At the ML-DFT (r2SCAN) level, Ca2Hf2Zr3N8 in C2/m shows a mean electron mass of 0.39 electron masses.
According to ML-DFT (r2SCAN), Rb₆Na₆InGaAs₆ in P2₁, no. 4 has a hole mass of 2.84 m_e.
According to ML-r²SCAN and r²SCAN+rVV10, CsNaMg₈Sb₂Te₆ in P3̄m1, no. 164 has a static permittivity of 10.1.
According to ML-DFT (r2SCAN), Y₂O₂S in P6₃/mmc, no. 194 (remark: without LO-TO splitting) has a top optical phonon of 528 cm⁻¹.
At the ML-r²SCAN+U+rVV10 level, Cs3Fe2Br8 in Cm shows a mean electron mass of 16.5 electron masses.
According to ML-r²SCAN+rVV10, glassy Ge₂₃As₂₇Sb₅₀ (at.%) (remark: a learned potential made the glass) has a formation energy of 0.13 eV/atom.
At the ML-r²SCAN+rVV10 level, single-layer PtTe₂ in contact with CoSi₂(111) shows a unrelaxed work of separation of 0.88 J/m².
At the ML-hybrid DFT (HSE06) level, substitutional Tm on the Cd site in HgCdTe₂ in P3m1, no. 156 (remark: further charges may be stable; 4f levels left out) shows a transition level above valence band (+1/0) of 0.60 eV.
At the ML-DFT (r2SCAN) level, Nb₃Co₄Pd(101) in P4/mmm, no. 123 shows a surface energy of 2.52 J/m².
At the ML-hybrid DFT (HSE06) level, glassy Si₀.₆₈Al₀.₁₆La₀.₁₆O₁.₂₉N₀.₃₆ (remark: a learned potential made the glass) shows a predicted gap with tail states of 4.61 eV.
At the ML-HSE06 with spin–orbit coupling level, InAs₁₋ₓPₓ (x = 0.5625)/In₀.₈₇₅Ga₀.₁₂₅As₀.₁₈₇₅P₀.₈₁₂₅, strained to MgS₀.₅Te₀.₅ (110) (remark: this method failed a lab check) shows a hole barrier from the first layer into the second of 0.05 eV.
At the ML-DFT (r2SCAN) level, CaC(130) in Cmcm, no. 63 shows a surface energy of 0.63 J/m².
According to ML-r²SCAN+rVV10, amorphous Na23Ti28Se49 (remark: a learned potential made the glass) has a Young's modulus of 37.0 GPa.
At the ML-DFT (PBEsol) level, TiV4Mo3 in Pmmm shows a resistivity at 300 K of 20.9 μΩ cm.
At the ML-r²SCAN with HSE06 band edges level, a VGe₂ contact on GaN(101̄0) (remark: this method failed a lab check) shows an electron barrier of 0.75 eV.
At the ML-hybrid DFT (HSE06) level, Sn₃MoO₆(001) in C2/c, no. 15 (from the bulk band edges) shows an ionization potential of 6.29 eV.
At the ML-DFT (r2SCAN) level, Na₄Pd₇Ga₆ in Im3̄m, no. 229 shows a bulk modulus of 81 GPa.
At the ML-DFT (r2SCAN) level, the NiMn/a-Al₂O₃ interface (remark: a learned potential made the glass; this method failed a lab check) shows an effective work function of 4.33 eV.
According to ML-r²SCAN+rVV10 with HSE06 band edges, Ag vacancy in AgMg2AlTe4 in I-42m (in the growth that favours it most) (remark: further charges may be stable) has a formation energy with Fermi level in mid gap of 0.04 eV.
At the ML model of the study of adsorption in HSE06+D4 (starting from r²SCAN's structures) level, HfSnO₃(112̄0) in R3m, no. 160 shows an adsorption energy of S by HSE06+D4 of -0.36 eV.
According to ML-DFT (r2SCAN), RbLuWSO₈ in P1̄, no. 2 has an energy of formation of -2.45 eV per atom.
According to ML-r²SCAN+rVV10 with HSE06 band edges, Na(110)/SrO(110) has an electron barrier of 0.98 eV.
According to ML-DFT (r2SCAN), CaZnOS in C2/m, no. 12 has an electronic permittivity by r2SCAN of 4.42.
According to ML-r²SCAN+U and HSE06, RbTlFe₂C₄O₁₂ in R3̄, no. 148 has a static permittivity of 10.6.